Machine-learning estimates, not calculations

compound; functional; remark; W_sep [J/m^2]
cubic YZn(110)/cubic YB6(110) junction; ML-estimated r2SCAN+rVV10; -; 3
monoclinic Y2SiO5(11-1)/monoclinic In6S7(001) junction; ML-estimated r2SCAN+rVV10; -; 0.65
orthorhombic W2C(101)/trigonal InSiTe3(0001) junction; ML-estimated r2SCAN+rVV10; this method failed a lab check: work of separation; 1.98
fcc Ni(111)/rhombohedral RbLaS2(10-14) junction; ML-estimated r2SCAN+rVV10; this method failed a lab check: work of separation; 1.27
Ta(110) deposited on Ti-ended Ti5Si3(10−11); ML-estimated r2SCAN+rVV10; this method has passed no lab check, and failed one on pairs that react; 4.12
Ti(0001) deposited on YTaO4(−111); ML-estimated r2SCAN+rVV10; this method failed a lab check: a work of adhesion's change between two substrates; 2.45
Fm-3m Ir(100) on Immm Nb3B4(001); ML-estimated r2SCAN+rVV10; -; 5.85
Hf(0001) deposited on C-ended Ti3AlC(111); ML-estimated r2SCAN+rVV10; this method has passed no lab check, and failed one on pairs that react; 4.7
rutile IrO2(100)/cubic BaSe(100) junction; ML-estimated r2SCAN+rVV10; this method failed a lab check: work of separation; 1.26
monoclinic Ta6S(100)/cubic Ge(111) junction; ML-estimated r2SCAN+rVV10; this method failed a lab check: work of separation; 2.67
Pm-3m TaIr3(100) on Fd-3m LuRh2(111); ML-estimated r2SCAN+rVV10; -; 5.3
tetragonal RuIn3(101)/monoclinic HfO2(10-1) junction; ML-estimated r2SCAN+rVV10; -; 1.12
cubic LuPd(100)/hexagonal GaN(11-20) junction; ML-estimated r2SCAN+rVV10; this method failed a lab check: work of separation; 2.84
K(110) deposited on C54-type TiSi2(001); ML-estimated r2SCAN+rVV10; this method has passed no lab check, and failed one on pairs that react; 0.79
Al3Sc(111) deposited on Hf-ended HfB2(0001); ML-estimated r2SCAN+rVV10; this method has passed no lab check, and failed one on pairs that react; 3.65
Chevrel-phase Mo3Te4(10-11)/tetragonal FePt(100) junction; ML-estimated r2SCAN+rVV10; -; 1.88